Machine-learning estimates, not calculations

{"compound": "L12 HfIr3(100) covered by rock-salt HoAs(100)", "method": "estimated r²SCAN+rVV10", "work of separation [J/m²]": 3.78}
{"compound": "P6/mmm SrPd5(10-10) on I41/amd Mo2N(001)", "method": "estimated r²SCAN+rVV10", "work of separation [J/m²]": 3.27}
{"compound": "cubic Rb2Se(110) covered by MAX-phase Ti2GaN(0001)", "method": "estimated r²SCAN+rVV10", "remark": "this method failed a lab check: work of separation", "work of separation [J/m²]": 1.05}
{"compound": "P-3m1 SnS2(0001) on Pm-3m RbHgF3(110)", "method": "estimated r²SCAN+rVV10", "work of separation [J/m²]": 0.21}
{"compound": "film of Mg(0001) on HfGeO4(112)", "method": "estimated r²SCAN+rVV10", "remark": "this method failed a lab check: a work of adhesion's change between two substrates", "work of separation [J/m²]": 2.08}
{"compound": "orthorhombic PdSi(011) covered by orthorhombic HfSi2(021)", "method": "estimated r²SCAN+rVV10", "work of separation [J/m²]": 2.09}
{"compound": "fcc Rh(110) covered by hexagonal MgB2(10-10)", "method": "estimated r²SCAN+rVV10", "work of separation [J/m²]": 5.81}
{"compound": "Cmcm Hf3AlN(001) on I41/amd Sn(101)", "method": "estimated r²SCAN+rVV10", "work of separation [J/m²]": 2.5}
{"compound": "film of K(110) on corundum-type Ga2O3(11−20)", "method": "estimated r²SCAN+rVV10", "remark": "this method failed a lab check: a work of adhesion's change between two substrates", "work of separation [J/m²]": 1.1}
{"compound": "rhombohedral ZnPdF6(0001) covered by WC-type MoP(0001)", "method": "estimated r²SCAN+rVV10", "remark": "this method failed a lab check: work of separation", "work of separation [J/m²]": 4.9}
{"compound": "trigonal Pr2O2S(01-11) covered by tetragonal TeO2(110)", "method": "estimated r²SCAN+rVV10", "work of separation [J/m²]": 0.83}
{"compound": "palmierite-type Sr3V2O8(0001) covered by hexagonal Ta3AlC2(0001)", "method": "estimated r²SCAN+rVV10", "remark": "this method failed a lab check: work of separation", "work of separation [J/m²]": 0.94}
{"compound": "hexagonal NbAu2(11-20) covered by antiperovskite Ti3InN(100)", "method": "estimated r²SCAN+rVV10", "work of separation [J/m²]": 3.7}
{"compound": "tetragonal CuGaTe2(110) covered by hexagonal MnSb(10-10)", "method": "estimated r²SCAN+rVV10", "remark": "this method failed a lab check: work of separation", "work of separation [J/m²]": 1.04}
{"compound": "orthorhombic KAuO2(010) covered by rhombohedral KBrO3(11-20)", "method": "estimated r²SCAN+rVV10", "work of separation [J/m²]": 0.34}
{"compound": "cubic HfRu(110) covered by rhombohedral Ni3S2(10-11)", "method": "estimated r²SCAN+rVV10", "work of separation [J/m²]": 2.97}
{"compound": "P42/mnm IrO2(101) on P63/mmc MoS2(0001)", "method": "estimated r²SCAN+rVV10", "remark": "this method failed a lab check: work of separation", "work of separation [J/m²]": 0.48}
{"compound": "1:2 ordered perovskite Ba3MgNb2O9(01-11) covered by Heusler Co2MnSn(110)", "method": "estimated r²SCAN+rVV10", "remark": "this method failed a lab check: work of separation", "work of separation [J/m²]": 1.71}
{"compound": "Cmcm TiSi2(021) on Pa-3 PdAs2(110)", "method": "estimated r²SCAN+rVV10", "work of separation [J/m²]": 1.93}
{"compound": "hexagonal CaAgP(10-10) covered by cubic Rb2O(111)", "method": "estimated r²SCAN+rVV10", "work of separation [J/m²]": 1.08}
{"compound": "I4/m Ba2CaWO6(110) on F-43m AlSb(100)", "method": "estimated r²SCAN+rVV10", "work of separation [J/m²]": 1.81}
{"compound": "I41/amd TbVO4(100) on Cmcm CaSO4(001)", "method": "estimated r²SCAN+rVV10", "work of separation [J/m²]": 0.89}
{"compound": "cubic RbAu(110) covered by orthorhombic Hf3AlN(001)", "method": "estimated r²SCAN+rVV10", "remark": "this method failed a lab check: work of separation", "work of separation [J/m²]": 1.7}
{"compound": "hexagonal MoTe2(0001) covered by hexagonal LaCu2(10-11)", "method": "estimated r²SCAN+rVV10", "remark": "this method failed a lab check: work of separation", "work of separation [J/m²]": 0.95}